The (101) surface of V2MoO5 in Cc was studied in ML-r²SCAN+U, where its ionization energy equals 4.58 eV. AgScSe2 in P-3m1, #164 was studied in ML-r²SCAN+rVV10, quasi-harmonic to first order, where its mean linear thermal expansion at 300 K by r2SCAN equals 17.6 10⁻⁶/K. Within ML-r²SCAN+rVV10 with HSE06 band edges, monoclinic As2Se3 (010)/cubic BaSnO3 (110) is found to have a valence offset (film less substrate) of 2.10 eV. Within ML-r²SCAN+rVV10 with HSE06 band edges, Pbcn Mo2C(101) on F-43m ZnS(100) (remark: this method failed a lab check) is found to have an electron barrier of 1.59 eV. rock-salt NdTe (100) deposited on half-Heusler LiZnN (100), coincidence cell 3 was studied in ML-r²SCAN+rVV10 (remark: this method failed a lab check), where its work of separation equals 1.45 J/m². Within ML-r²SCAN with HSE06 band edges, TiCu on Si(111) (remark: this method failed a lab check) is found to have an electron barrier of 0.30 eV. La3HfSb5(10-10) in P63/mcm, #193 was studied in ML-DFT-r2SCAN, where its work function equals 3.29 eV. Rb4Hf3Ti6Ru6N6(010) in Pc, #7 was studied in ML-DFT-r2SCAN, where its surface energy equals 0.16 J/m2. Within ML-r²SCAN with HSE06's shift, a-La15.9Al11.4Hf10.6O62.1 (remark: a learned potential made the glass; this method failed a lab check) is found to have a predicted Tauc gap of 5.62 eV. The (10-2) surface of SiTeO in P21/m was studied in ML-r²SCAN+rVV10, where its ionization energy equals 5.28 eV. Within an ML model of a learned potential, a-Si31.7Ti3.5O53.1N11.7 is found to have a density of 2.46 g/cm³. CaBeAlSiSb(11-21) in P3m1, #156 was studied in ML-DFT-r2SCAN, where its work function equals 3.92 eV. Within ML-DFT-r2SCAN, a-ZnN (atomic ratio Zn:N = 56:44, 3.016 g/cc) (remark: a learned potential made the glass) is found to have a static dielectric constant of 15.8. MoSi2N4 monolayer in contact with Ag (110) was studied in ML-r²SCAN+rVV10, where its unrelaxed work of separation equals 0.43 J/m². rhombohedral NdAlO3 (10-14)/hexagonal MoTe2 (0001) was studied in ML-r²SCAN+rVV10 with HSE06 band edges (remark: 4f levels left out), where its valence offset (film less substrate) equals -2.62 eV. Within ML-DFT-r2SCAN, a dilute Nb solute in Al in Fm-3m is found to have a heat of solution from its element of -1.10 eV.